Estimates, from a fitted model

# ML-estimated band gap energy [electron volts]; ML-estimated Debye temperature Θ_D [K]; ML-estimated dielectric constant; ML-estimated thermal conductivity k [W m⁻¹ K⁻¹]
Cmc2_1 Ba2TlAsSe5 = 1.7, 170, 16.6, 0.455
BaCr1.6Fe0.4O4 = 1.9, 420, 14.0, 2.78
SrNb4O11 = 3.5, 390, 54, 2.11
R-3m NaTmTe2 = 2.3, 190, 13.4, 1.82
Rb9Ga13S24 = 3.4, 220, 8.3, 1.65
La3Y2Os2Cl13 = 2.4, 200, 9.1, 0.97
NaBe4Zn3As2P3 = 1.4, 400, 15.5, 4.15
Cs4(ZrSe5)3 = 1.8, 160, 11.8, 0.71
Cs2Cd1.12Hg4.88O7 = 2.3, 160, 10.2, 0.96
BiOsS = 0.59, 310, 30.3, 6.3
Tl2AlGaSe4 = 1.7, 170, 22.6, 0.56
Br2Cl4Cs2Zr = 4.0, 150, 8.0, 0.56
yttrium zirconate = 4.8, 580, 33.4, 2.21
Sb1.2Fe0.8O3 = 1.8, 300, 12.3, 2.72
LiCr(SO3)2 = 3.1, 400, 6.9, 2.87
AlAsSnS = 1.1, 250, 17.7, 4.58
LiAlS2 = 4.8, 420, 6.7, 10.4
CsGa5O8 = 4.5, 410, 9.8, 4.50
Ge0.25Sn0.75Te = 0.34, 180, 91, 1.14
GaAs0.9Bi0.1 = 0.8, 310, 14.8, 8.5
Y8Bi2S15 = 1.7, 290, 23.9, 0.96
Hf0.98Mn0.02Se2 = 1.2, 190, 30.2, 5.3
RbHoTe2 = 2.4, 180, 11.1, 1.58
CuIn0.8Ga0.2S2 = 1.6, 280, 10.4, 3.50
R-3 AgBi(AsSe3)2 = 1.1, 170, 34.7, 0.71
Li2S4SiZn = 4.0, 370, 7.4, 3.76
KMg4As3 = 1.4, 300, 13.3, 3.23
HfAg2O3 = 2.6, 250, 14.5, 1.71
Cu3GeHgS5 = 1.3, 270, 13.5, 1.20
Li0.05Na0.95InSe2 = 2.6, 230, 17.4, 1.23
AlSiAgS4 = 3.6, 290, 7.6, 0.89
Ca1.7Ba0.3FeOsO6 = 1.1, 470, 24.5, 3.19